Estimated by a model fitted to DFT

Task: estimate the ML-r2SCAN+rVV10 result for Fm-3m KBr (100) covered by P-3m1 NiTe2 (0001) (remark: this method failed a lab check: work of separation).
Answer: work of separation 0.22 J/m²

Q: What does ML-r2SCAN+rVV10 give for Im-3m Mo (110) covered by P63/mmc PtSn (10-11)?
A: The work of separation is 3.52 J/m².

Task: estimate the ML-r2SCAN+rVV10 result for C2/m NbSb2 (10-1) covered by I4/mcm Mo5Si3 (110).
Answer: work of separation 2.27 J/m²

Task: estimate the ML-r2SCAN+rVV10 result for Fm-3m HfN (100) covered by P42/nmc Nb4O5 (100).
Answer: work of separation 3.33 J/m²